# A fitted model's guesses for materials that may not exist

[ML-r2SCAN meta-GGA] tetragonal NbEuRbKO₅ (#129): total IR intensity = 6724 km/mol